formula & space group & theory & estimated band gap [eV] \\
\hline
Ca4CuF10 & No. 166 & ML-HSE06 hybrid DFT & 4.37 \\
GeP & P63/mmc & ML-HSE06 hybrid DFT & 0.68 \\